Rough figures, taken from calculations and perturbed at random.

Method: approximate DFT (r2SCAN); property: segregation energy (from the interior of GaAs); structure: C in place of As at the interface of AlAs on GaAs(001) (1.56×10¹⁴ per cm²); value: about -0.4 eV.
Approximate DFT (r2SCAN) | sulfur occupying the arsenic site at the boundary between the Al0.25Ga0.75As layer and the underlying GaAs(001) (0.78×10¹⁴/cm²) | segregation energy (from the interior of Al0.25Ga0.75As) | about -0.03 eV
Next is the (Ge_Al + Ge_Al) complex in wurtzite AlN, where approximate PBE0 puts the binding energy (positive if they attract) (Ge_Al(+1) + Ge_Al(+1) → Ge_Al–Ge_Al(+2)) at about -0.6 eV.
The predicted binding energy (positive if they attract) (Si_La(-1) + O_i(-2) → Si_La–O_i(-3)) for the (O_i + Si_La) complex in hexagonal La2O3 (remark: the host may rearrange around Si_La–O_i(-3)), using approximate DFT (r2SCAN), is 0.5 eV.
In approximate r2SCAN+rVV10 with HSE06 band edges, the hole barrier associated with R-3m PtCoO2(01-12) on a P21/c ZrO2(11-1) substrate (remark: this method failed a lab check: a barrier's change between two metals on one substrate) is 3.38 eV.
Within approximate r2SCAN+rVV10 with HSE06 band edges, the hole barrier for Fm-3m Ir(110) on a F-43m GaP(110) substrate (remark: this method failed a lab check: a barrier's change between two metals on one substrate) comes to about 1.5 eV.
The table lists the approximate LDA (VASP, on a learned potential's structure, mesh ang: 32) segregation energy per defect for a Σ17(410) grain boundary in Cu with C at both interstitial site 2 and the loose substitutional site as about -0.95 eV.
Within the approximate DFT (r2SCAN) approximation, the free energy of segregation to grain boundaries for Pd with I in solid solution (600 K) takes the value about -0.70 eV.
The transition level above valence band (-1/-2) obtained with approximate hybrid DFT (HSE06) for the (P_C + As_C) complex in C (Fd-3m) (remark: As_C–P_C(-1) has rearranged away from the named sites; the host may rearrange around As_C–P_C(-1); As_C–P_C(-2) has rearranged away from the named sites; the host may rearrange around As_C–P_C(-2)) is about 5.59 eV.
Approximate hybrid DFT (HSE06) | the (V_O + V_O) complex in cassiterite (SnO2) | binding energy (positive if they attract) (between neutral defects) | 0.71 eV
Within approximate DFT (r2SCAN), the solute-vacancy binding energy (positive if they attract) for vacancy-assisted diffusion of substitutional Sn on Ta sites in Ta (Im-3m, bcc) comes to about 0.34 eV.
